Machine-learning estimates, not calculations

monoclinic Sr2B2O5(100)/cubic AlP(110) interface
functional: ML-predicted r²SCAN+rVV10
work of separation per unit area: 0.83 J/m2

tetragonal WB(001)/hexagonal LiPd(10-10) interface
functional: ML-predicted r²SCAN+rVV10
work of separation per unit area: 3.42 J/m2

hexagonal CuS(0001)/fluorite-type PtIn2(111) interface
functional: ML-predicted r²SCAN+rVV10
work of separation per unit area: 1.26 J/m2

sulvanite-type Cu3TaTe4(110)/rhombohedral KDyS2(10-14) interface
functional: ML-predicted r²SCAN+rVV10
work of separation per unit area: 0.54 J/m2

cubic YZn(110)/Mn5Si3-type Y5Si3(10-10) interface
functional: ML-predicted r²SCAN+rVV10
work of separation per unit area: 2.53 J/m2

bcc Nb(100)/cubic CaS(100) interface
functional: ML-predicted r²SCAN+rVV10
remark: this method failed a lab check: work of separation
work of separation per unit area: 1.17 J/m2

rhombohedral NaRhO2(10-14)/hexagonal BaAgSb(11-20) interface
functional: ML-predicted r²SCAN+rVV10
work of separation per unit area: 1.1 J/m2

cubic NbO(100)/tetragonal BaCu2O2(001) interface
functional: ML-predicted r²SCAN+rVV10
remark: this method failed a lab check: work of separation
work of separation per unit area: 1.96 J/m2

α-Al(111)/cubic RhSi(110) interface
functional: ML-predicted r²SCAN+rVV10
work of separation per unit area: 2.12 J/m2

orthorhombic Hf3AlN(001)/hexagonal NbSe2(0001) interface
functional: ML-predicted r²SCAN+rVV10
work of separation per unit area: 2.18 J/m2

fcc Co(100)/α-BiTaO4(010) interface
functional: ML-predicted r²SCAN+rVV10
remark: this method failed a lab check: work of separation
work of separation per unit area: 0.41 J/m2

Fm-3m NaF(100) on Pm-3m Ca3PN(100)
functional: ML-predicted r²SCAN+rVV10
work of separation per unit area: 0.48 J/m2